Estimated by a model fitted to DFT

With ML-estimated r2SCAN+rVV10, we obtain for Cmc21 Si2N2O(100) on R-3 ZnPtF6(01-12) a work of interfacial separation of 2.54 J m⁻².
With ML-estimated r2SCAN+rVV10, we obtain for TaN(110) (rock salt structure) covered by Ni(111) (remark: this method has passed no lab check, and failed one on pairs that react) a work of separation (WoS) of 3.95 J m⁻².
Calculations on a film of monoclinic TaSb2(001) on rhombohedral ZnSnF6(01-12) with ML-estimated r2SCAN+rVV10 (remark: this method failed a lab check: work of separation) yield a work of interfacial separation of 1.99 J m⁻².
With ML-estimated r2SCAN+rVV10, we obtain for a film of cubic ZrRu(110) on trigonal BaMg2Sb2(10-11) (remark: this method failed a lab check: work of separation) a work of interfacial separation of 1.61 J m⁻².
With ML-estimated r2SCAN+rVV10, we obtain for R-3 ZnTiO3(0001) on R-3m TlSbTe2(0001) a work of interfacial separation of 0.36 J m⁻².
Calculations on a film of cubic Rh(100) on cubic Rb3AuO(110) with ML-estimated r2SCAN+rVV10 (remark: this method failed a lab check: work of separation) yield a work of interfacial separation of 0.6 J m⁻².
Calculations on a film of cubic Fe3Al(100) on cubic UO3(100) with ML-estimated r2SCAN+rVV10 (remark: this method failed a lab check: work of separation) yield a work of interfacial separation of 2.77 J m⁻².
Calculations on a film of cubic SrTl(100) on cubic LaPt2(110) with ML-estimated r2SCAN+rVV10 yield a work of interfacial separation of 2.22 J m⁻².
Calculations on Ta(110) on N-ended Ti3AlN(001) (antiperovskite structure) with ML-estimated r2SCAN+rVV10 (remark: this method has passed no lab check, and failed one on pairs that react) yield a work of separation (WoS) of 3.81 J m⁻².
With ML-estimated r2SCAN+rVV10, we obtain for a film of orthorhombic IrGe(001) on cubic PbTiO3(100) (remark: this method failed a lab check: work of separation) a work of interfacial separation of 1.24 J m⁻².
Calculations on a film of tetragonal TiAlN2(001) [rock salt (100)] on tetragonal BiOI(001) with ML-estimated r2SCAN+rVV10 (remark: this method failed a lab check: work of separation) yield a work of interfacial separation of 0.97 J m⁻².
With ML-estimated r2SCAN+rVV10, we obtain for a film of hexagonal AlTi4N3(0001) on tetragonal PdHg(110) a work of interfacial separation of 3.6 J m⁻².
With ML-estimated r2SCAN+rVV10, we obtain for a film of orthorhombic Ir3Si4(100) on rhombohedral RbSmO2(10-14) (remark: this method failed a lab check: work of separation) a work of interfacial separation of 1.23 J m⁻².
Calculations on C2/c V2Se9(110) on Fm-3m SrO(100) with ML-estimated r2SCAN+rVV10 yield a work of interfacial separation of 0.47 J m⁻².
With ML-estimated r2SCAN+rVV10, we obtain for a film of hexagonal NbSi2(10-10) on cubic LaPb3(100) a work of interfacial separation of 2.08 J m⁻².
Calculations on CdF2(111) (fluorite structure) covered by Co(0001) with ML-estimated r2SCAN+rVV10 (remark: this method failed a lab check: a work of adhesion's change between two substrates) yield a work of separation (WoS) of 0.85 J m⁻².